# Learned estimates of DFT results for materials that may not exist (not simulated directly)

When orthorhombic Co9Ga4Ba4Si3C3 (space group #25) is calculated with ML-DFT-r2SCAN, the shear elastic modulus is 42 GPa.

When an orthorhombic MgRhP(210) slab (space group #62) is calculated with ML-DFT-r2SCAN, the E_surf is 0.9 J/m².

When orthorhombic PtRa (space group #62) is calculated with ML-DFT-r2SCAN, the E_form is -0.8 eV atom⁻¹.

When Y3PO3 (space group C2/m) is calculated with ML-DFT-r2SCAN, the ε(0) is 24.

We ran ML-r²SCAN with HSE06 band edges on a MoAl5 contact to Ge (110) (remark: this method failed a lab check) and found that its n-type barrier height is 0.5 eV.

When triclinic AuRh3In2Ti3Hf (space group #1) is calculated with ML-DFT-r2SCAN, the estimated E_gap is 0.2 eV.

When monoclinic Ba6N3H2Cl (space group #3) is calculated with ML-DFT-HSE06, the estimated E_gap is 2.0 eV.

We ran ML-DFT-r2SCAN on Sc8Al4GaAs3C4 (space group C222) and found that its E_form is -0.8 eV atom⁻¹.

We ran ML-r²SCAN+rVV10 on the (140) face of orthorhombic TaS2 (tantalum disulfide) (space group #40) and found that its E_surf is 0.4 J/m².

We ran ML-r²SCAN with HSE06 band edges on O_P in tetragonal ordered Cd0.5Zn0.5SiP2 (space group #82) (optimal growth conditions for forming the defect) (remark: further charges may be stable) and found that its formation energy with the Fermi level at midgap is 2.1 eV.

When monoclinic Bi3Ag6Tl2YLa4S16 (space group #10) is calculated with ML-r²SCAN+rVV10, the E_form is -1.1 eV atom⁻¹.

When S_Cl in orthorhombic BeCl2 (beryllium chloride) (space group #72) is calculated with ML-DFT-HSE06 (remark: further charges may be stable), the acceptor ionization energy (-/0) is 3.6 eV.

We ran ML-DFT-r2SCAN on an orthorhombic ordered ScVSn0.25Ge0.75(102) slab (space group #38) and found that its work function is 3.8 eV.

When cubic LiCl (100) covered by orthorhombic Cu2SnTe3 (010) is calculated with ML-r²SCAN+rVV10 (remark: this method failed a lab check), the work per unit area to separate the interface into two free surfaces is 0.2 J/m².

When the (103) surface of SrAuZn2Ge (space group I4mm) is calculated with ML-DFT-r2SCAN, the r2SCAN-calculated adsorption energy E_ads for NH3 is -0.8 eV.

When tetragonal Pb2ZrTiO6 (100) [perovskite (110)] covered by hexagonal WN (0001) is calculated with ML-r²SCAN+rVV10 (remark: this method failed a lab check), the work per unit area to separate the interface into two free surfaces is 3.3 J/m².

When PtTe2 monolayer on an In (101) electrode is calculated with ML-r²SCAN+rVV10, the energy per unit area to separate the interface into unrelaxed slabs is 0.6 J/m².

We ran ML-r²SCAN+rVV10 on cubic SnLaTlBr6 (space group #215) and found that its mh is 1.0 mₑ.

When a dilute solid solution of vanadium in cubic Li (lithium) (space group #225) is calculated with ML-DFT-r2SCAN, the E_sol relative to the pure solute element is 1.3 eV.

When a rhombohedral Fe4Ba3O9(40-41) slab (space group #148) (from the bulk band edges) is calculated with ML-DFT-HSE06, the ionization potential (IP) is 5.4 eV.

We ran ML-DFT-r2SCAN on triclinic InBaP3O9·3H2O (space group #2) and found that its electron effective mass is 0.6 mₑ.

We ran ML-HSE06 with spin-orbit coupling on tetragonal MgSnGeO4 (space group #82) and found that its estimated E_gap is 3.9 eV.

We ran ML-DFT-r2SCAN on monoclinic LiYOTe (space group #6) and found that its ε(0) is 14.

When rhombohedral BaNa4P2 (space group #166) (temp. 300 K) is calculated with ML-r²SCAN+rVV10, the phonon thermal conductivity of the isotopically pure crystal is 1.7 W/m·K.